Estimated by a model fitted to DFT

When C substituting for O neighboring an interstitial C atom in alpha-quartz SiO₂ is calculated with estimated HSE, the binding energy (positive if they attract) (Fermi level at the conduction band's bottom) is -1.51 eV.
When substitutional O neighboring an interstitial N atom in diamond (C) is calculated with ML-predicted HSE, the binding energy (positive if they attract) (between neutral defects) is 4.41 eV.
When Ag substituting for Ti neighboring an interstitial N atom in tetragonal TiSrO₃ (I4/mcm) is calculated with ML-HSE, the binding energy (positive if they attract) (Ag_Ti(-1) + N_i(+2) → Ag_Ti–N_i(+1)) is 0.71 eV.
When a vacancy of O next to interstitial Be in cubic Sc2O3 (Ia-3) is calculated with surrogate HSE, the binding energy (positive if they attract) (v_O(0) + Be_i(+1) → v_O–Be_i(+1)) is 1.6 eV.
When Cl substituting for N neighboring a vacant Al site in AlN is calculated with ML-predicted HSE, the binding energy (positive if they attract) (Fermi level at the conduction band's bottom) is 3.12 eV.
We ran ML-HSE on C on O's site next to Ga on Zn's site in wurtzite ZnO (P63mc) and found that its binding energy (positive if they attract) (between neutral defects) is 1.5 eV.
When Sn substituting for Si neighboring an interstitial F atom in 3C-SiC is calculated with surrogate HSE, the binding energy (positive if they attract) (Fermi level at the valence band's top) is -0.04 eV.
We ran ML-predicted HSE on F substituting for O neighboring Mn substituting for In in bixbyite In₂O₃ and found that its binding energy (positive if they attract) (F_O(+1) + Mn_In(+2) → F_O–Mn_In(+3)) is -0.77 eV.
When Be substituting for Hf neighboring W substituting for Hf in monoclinic HfO₂ (P2₁/c) is calculated with ML-estimated HSE, the binding energy (positive if they attract) (Be_Hf(-2) + W_Hf(+1) → Be_Hf–W_Hf(-1)) is 0.8 eV.
We ran ML-estimated HSE on Ni substituting for Sn neighboring Se substituting for O in cassiterite (SnO₂) and found that its binding energy (positive if they attract) (Ni_Sn(0) + Se_O(0) → Ni_Sn–Se_O(0)) is 1.85 eV.
When Mo substituting for W neighboring an interstitial Mn atom in tungstenite (WS₂) (P6₃/mmc) is calculated with estimated HSE, the binding energy (positive if they attract) (Mo_W(0) + Mn_i(+2) → Mo_W–Mn_i(+2)) is -0.01 eV.
When K substituting for Si neighboring Mg substituting for Si in β-Si₃N₄ is calculated with ML-estimated HSE, the binding energy (positive if they attract) (Fermi level at mid-gap) is -0.91 eV.
We ran estimated HSE on Cl substituting for S neighboring F substituting for S in molybdenite (MoS₂) (P6₃/mmc) and found that its binding energy (positive if they attract) (Cl_S(+1) + F_S(0) → Cl_S–F_S(+1)) is 0.22 eV.
When Na substituting for In neighboring S substituting for P in InP is calculated with ML-estimated HSE, the binding energy (positive if they attract) (Na_In(-2) + S_P(+1) → Na_In–S_P(-1)) is 1.1 eV.
When Sb substituting for Ge neighboring an interstitial K atom in zincblende SiGe (ordered alloy phase) is calculated with ML-estimated HSE, the binding energy (positive if they attract) (Fermi level at mid-gap) is -0.28 eV.
We ran surrogate HSE on Ag substituting for B neighboring Si substituting for B in BN (F4̄3m) and found that its binding energy (positive if they attract) (Ag_B(-1) + Si_B(+1) → Ag_B–Si_B(0)) is 0.93 eV.
We ran estimated HSE on La substituting for Mg neighboring an interstitial Cr atom in MgO and found that its binding energy (positive if they attract) (between neutral defects) is 0.55 eV.
When C substituting for O neighboring K substituting for Ga in beta-Ga₂O₃ is calculated with ML-predicted HSE, the binding energy (positive if they attract) (between neutral defects) is 4.26 eV.
When In substituting for Cd neighboring an interstitial Fe atom in CdTe is calculated with ML-predicted HSE, the binding energy (positive if they attract) (Fermi level at mid-gap) is -0.12 eV.
When F substituting for N neighboring an interstitial Fe atom in sinoite (Si₂N₂O) is calculated with ML-estimated HSE, the binding energy (positive if they attract) (F_N(-1) + Fe_i(0) → F_N–Fe_i(-1)) is 1.95 eV.
We ran surrogate HSE on a vacancy of Al next to a vacancy of Al in θ-Al2O3 (C2/m) and found that its binding energy (positive if they attract) (v_Al(-1) + v_Al(-1) → v_Al–v_Al(-2)) is 0.5 eV.
When W substituting for Hf neighboring an interstitial Fe atom in ZrHfO₄ (Pc) (ordered alloy phase) is calculated with surrogate HSE, the binding energy (positive if they attract) (W_Hf(-2) + Fe_i(0) → W_Hf–Fe_i(-2)) is 0.86 eV.
We ran ML-predicted HSE on P substituting for O neighboring an interstitial K atom in anatase (TiO₂) and found that its binding energy (positive if they attract) (Fermi level at the conduction band's bottom) is 0.12 eV.
When Mo substituting for B neighboring Sc substituting for B in zincblende BAs is calculated with surrogate HSE, the binding energy (positive if they attract) (Fermi level at mid-gap) is 0.21 eV.
We ran surrogate HSE on F substituting for N neighboring an interstitial Cr atom in GaN and found that its binding energy (positive if they attract) (F_N(0) + Cr_i(0) → F_N–Cr_i(0)) is 1.14 eV.
We ran estimated HSE on P substituting for O neighboring an interstitial N atom in monoclinic ZrO₂ and found that its binding energy (positive if they attract) (P_O(+2) + N_i(0) → P_O–N_i(+2)) is 3.03 eV.
When B substituting for Zn neighboring an interstitial N atom in sphalerite (ZnS) is calculated with ML-estimated HSE, the binding energy (positive if they attract) (B_Zn(+1) + N_i(+1) → B_Zn–N_i(+2)) is 0.46 eV.
When an interstitial Cl atom neighboring an interstitial Mn atom in Si is calculated with ML-estimated HSE, the binding energy (positive if they attract) (between neutral defects) is 1.31 eV.
When Cd on In's site next to interstitial N in CuAu-I ordered InGaAs2 (P-4m2) (an ordered alloy) is calculated with estimated HSE, the binding energy (positive if they attract) (Cd_In(-1) + N_i(+1) → Cd_In–N_i(0)) is 0.59 eV.
When Mo substituting for La neighboring S substituting for O in rhombohedral perovskite AlLaO₃ is calculated with ML-estimated HSE, the binding energy (positive if they attract) (Fermi level at the valence band's top) is -2.09 eV.
We ran surrogate HSE on Ca on Ge's site next to a vacancy of O in rutile GeO2 (P42/mnm) and found that its binding energy (positive if they attract) (Fermi level at the conduction band's bottom) is 0.89 eV.
We ran ML-estimated HSE on Ca on La's site next to interstitial La in hexagonal La2O3 (P-3m1) and found that its binding energy (positive if they attract) (Fermi level at mid-gap) is 1 eV.